Within ML-r2SCANh, SmHfTaO6 (samarium hafnium tantalum oxide) (P-3) (remark: without LO-TO splitting) is found to have an ω_max(Γ) of 786 cm⁻¹.
ordered Ba0.4Sr0.6HgS2 (Ibam) was studied in ML-r2SCAN (remark: without LO-TO splitting), where its ω_max(Γ) equals 364 cm⁻¹.
Rb3Ti2Br9 (rubidium titanium bromide) (Cmc21) was studied in ML-r2SCAN+U (remark: without LO-TO splitting), where its ω_max(Γ) equals 281 cm⁻¹.
Within ML-r2SCAN, BeZnSn2As4 (beryllium zinc tin arsenide) (I-42m) (remark: without LO-TO splitting) is found to have an ω_max(Γ) of 500 cm⁻¹.
Rb2CrN4 (rubidium chromium nitride) (I-42m) was studied in ML-r2SCAN+rVV10 (remark: without LO-TO splitting), where its ω_max(Γ) equals 1490 cm⁻¹.
Mn5Cr2Fe4W2O20 (P-1) was studied in ML-r2SCAN+U (remark: without LO-TO splitting), where its ω_max(Γ) equals 772 cm⁻¹.
Zn2BiAl intermetallic (Fm-3m) was studied in ML-r2SCAN (remark: without LO-TO splitting), where its ω_max(Γ) equals 194 cm⁻¹.
Y2MgVO6 (yttrium magnesium vanadium oxide) (P21/c) was studied in ML-r2SCAN+U (remark: without LO-TO splitting), where its ω_max(Γ) equals 703 cm⁻¹.
Ru(SeO3)2 (P21/c) was studied in ML-r2SCAN (remark: without LO-TO splitting), where its ω_max(Γ) equals 829 cm⁻¹.
Sr2CaPd3O6 (Fmmm) was studied in ML-r2SCAN (remark: without LO-TO splitting), where its ω_max(Γ) equals 603 cm⁻¹.
Within ML-r2SCAN+rVV10, ordered Zn0.5Cd0.5Te0.5Se0.5 (Cmc21) (remark: without LO-TO splitting) is found to have an ω_max(Γ) of 203 cm⁻¹.
SbOH3 (P-1) was studied in ML-r2SCAN+rVV10 (remark: without LO-TO splitting), where its ω_max(Γ) equals 3628 cm⁻¹.
Within ML-r2SCAN, Ba2Sr4Ca5 intermetallic (P-1) (remark: without LO-TO splitting) is found to have an ω_max(Γ) of 159 cm⁻¹.
Within ML-r2SCAN+rVV10, germanium selenide (R3m) (remark: without LO-TO splitting) is found to have an ω_max(Γ) of 195 cm⁻¹.
Within ML-r2SCAN, CaAg (Cmcm) (remark: without LO-TO splitting) is found to have an ω_max(Γ) of 173 cm⁻¹.
Within ML-r2SCAN+rVV10, Pb2CdS3 (lead cadmium sulfide) (P-1) (remark: without LO-TO splitting) is found to have an ω_max(Γ) of 270 cm⁻¹.